Dy8GaAl7O24 [P-1, no. 2] was studied in ML-DFT-r2SCAN, where its ΔEf equals -3.6 eV/atom.
Li3Co3B2Se [P42/mcm, no. 132] was studied in ML-DFT-r2SCAN, where its ΔEf equals -0.3 eV/atom.
Within ML-DFT-HSE06, K3NiO2 [P41212, no. 92] is found to have a ΔEf of -1.1 eV/atom.
Within ML-HSEsol, Tl2Fe2Re2SeS7 [C2/m, no. 12] is found to have a ΔEf of -0.6 eV/atom.
Within ML-DFT-r2SCAN, Ga7AlSi8O28 [P1] is found to have a ΔEf of -2.6 eV/atom.
Within ML-DFT-r2SCAN, Mg5HfPd6 [Immm, no. 71] is found to have a ΔEf of -0.7 eV/atom.
Sr2RhAu [R3m] was studied in ML-r²SCAN+rVV10, where its ΔEf equals -0.4 eV/atom.
Within ML-DFT-r2SCAN, Zn2Pt [C2/m, no. 12] is found to have a ΔEf of -0.5 eV/atom.
Within ML-r²SCAN+rVV10, SrGe2SiTe4 [I222] is found to have a ΔEf of -0.4 eV/atom.
Within ML-DFT-r2SCAN, YZrRh [I4/mmm, no. 139] is found to have a ΔEf of -0.6 eV/atom.
Within ML-DFT-r2SCAN, Li4Ti4Co5Ge5 [I-4] is found to have a ΔEf of -0.4 eV/atom.
Within ML-DFT-r2SCAN, Cu4SnO4 [Pnma, no. 62] is found to have a ΔEf of -0.8 eV/atom.
Within ML-DFT-r2SCAN, In2Ge [P-4m2, no. 115] is found to have a ΔEf of 0.1 eV/atom.
Tb2NiB10 [Cmmm, no. 65] was studied in ML-DFT-r2SCAN, where its ΔEf equals -0.6 eV/atom.
calcium gallate [Pna21, no. 33] was studied in ML-DFT-HSE06, where its ΔEf equals -2.3 eV/atom.
BaLa3MnRh2 [Pmc21] was studied in ML-DFT-r2SCAN, where its ΔEf equals -0.4 eV/atom.